Compound & Symmetry & Functional & Mean electron effective mass [m_e] \\
\hline
tetragonal Mg$_{8}$Mn$_{2}$Nb$_{2}$HgO$_{16}$ & No. 123 & ML-r2SCAN+U & 0.5 \\
monoclinic RbSc(SeO$_{4}$)$_{2}$ & No. 12 & ML-r2SCAN & 1.1 \\
tetragonal Ag$_{2}$MgGeS$_{4}$ & No. 127 & ML-r2SCAN+rVV10 & 0.25 \\
trigonal Zn$_{2}$Ni(BF$_{4}$)$_{2}$F$_{6}$ & No. 147 & ML-r2SCAN+rVV10 & 11 \\
orthorhombic ruthenium disulfide & No. 58 & ML-r2SCAN & 0.7 \\
monoclinic LiBaAlV$_{2}$Si$_{3}$O$_{12}$ & No. 4 & ML-HSE06 with spin-orbit coupling where it matters & 18 \\
Li4B7AsPb3O20 & P-1 & ML-r2SCAN & 1.8 \\
monoclinic Ba$_{3}$La$_{2}$UAs$_{6}$ & No. 12 & ML-r2SCAN+rVV10 & 12 \\
triclinic KCa$_{2}$Al$_{2}$Si$_{5}$O$_{14}$(OH) & No. 2 & ML-r2SCAN+U & 0.5 \\
Li6MgTe4 & Cmcm & ML-r2SCAN & 0.5 \\
rhombohedral ZnBeSe$_{2}$ & No. 160 & ML-r2SCAN & 0.26 \\
rhombohedral K$_{3}$SrLi$_{6}$Y$_{3}$Cl$_{20}$ & No. 146 & ML-r2SCAN+rVV10 & 7 \\
Li4Br3F & Pmn21 & ML-r2SCAN, without spin-orbit coupling, over all directions & 0.4 \\
BiSc3Ge6Se12 & C2/m & ML-HSE06 with spin-orbit coupling where it matters, over all directions & 0.4 \\
Y2SeS2 & Ibca & ML-r2SCAN+rVV10 & 0.5 \\
monoclinic C$_{3}$H$_{5}$BiO & No. 14 & ML-r2SCAN+rVV10 & 1.1 \\
monoclinic BaHfSe$_{3}$ & No. 9 & ML-r2SCAN+rVV10 & 0.4 \\
monoclinic MgNiP$_{2}$O$_{7}$ & No. 4 & ML-r2SCAN+U & 29 \\
tetragonal Hg$_{2}$SnS$_{4}$ & No. 121 & ML-r2SCAN+rVV10 & 0.16 \\
Rb2TiI6 & Fm-3m & ML-r2SCAN+rVV10 & 1.8 \\
cubic SrCrF$_{6}$ & No. 225 & ML-r2SCAN+U & 13 \\
orthorhombic HfV$_{2}$MoO$_{10}$ & No. 31 & ML-r2SCAN+rVV10 & 1.4 \\
monoclinic RhCrS$_{3}$ & No. 11 & ML-r2SCAN & 1.4 \\
monoclinic Rb$_{3}$K$_{2}$InI$_{6}$ & No. 12 & ML-r2SCAN+rVV10 & 0.7 \\
rhombohedral In$_{2}$Cl$_{3}$F$_{3}$ & No. 148 & ML-r2SCAN+rVV10 & 0.5 \\
NaBrO4·H2O & C2/c & ML-r2SCAN & 0.8 \\
monoclinic ZnFeO$_{4}$ & No. 12 & ML-r2SCAN+U+rVV10 & 2.7 \\
cubic AgBi$_{5}$S$_{8}$ & No. 216 & ML-r2SCAN+rVV10 & 0.5 \\
triclinic Al$_{2}$Mo$_{4}$W$_{3}$O$_{15}$ & No. 2 & ML-r2SCAN+U & 6 \\
Ca4OI6 & P63mc & ML-r2SCAN+rVV10 & 1.7 \\
Fr3NpF7 & Cm & ML-r2SCAN & 25 \\
FrClBr2 & C2/m & ML-r2SCAN+rVV10 & 1.5 \\